Machine-learning estimates for materials that may not exist

Formula & Space group & Method & Remark & Result \\
\hline
LiBiCoF6 & P-31c & ML-hybrid DFT (HSE06) & - & predicted band gap 4.96 eV \\
amorphous Zn0.68Sc0.32O1.16 & - & ML-r2SCAN+rVV10 & a learned potential made the glass & Young's modulus 102 GPa \\
amorphous Si86Zn14 oxynitride with 15% N & - & ML-r2SCAN+rVV10 & a learned potential made the glass & density 2.64 g/cm³ \\
BeZrN2 & Pca2_1 & ML-DFT (r2SCAN) & - & electronic permittivity by r2SCAN 7.39 \\